Learned estimates of DFT results for known or invented materials (not simulated directly)

ML-DFT (r2SCAN) gives orthorhombic WTiNiRu [Pmmm] a ρλ along the most favorable axis of 10.4 ×10⁻¹⁶ Ω m². ML-r2SCAN+U gives tetragonal Sr₂MgBr₆ [P4₂/mnm] a density of states effective mass for electrons of 0.33 m₀.